# Neural-network predictions for materials that may not exist (not first-principles results)

We ran ML-r2SCAN meta-GGA on ZrV2B4 (Immm) and found that its rms Fermi velocity is 4.5 ×10⁵ m/s.